Crystal & Space group & Theory & Energy of the lowest non-ferromagnetic order relative to the ferromagnetic state [meV per magnetic atom] \\
\hline
Cr4 Cu1 Mg2 O16 Zn1 & P-1, no. 2 & ML-r2SCAN+U+rVV10 & 0 \\
F1 N1 Ru1 & I4$_1$md, no. 109 & ML-r²SCAN & -17 \\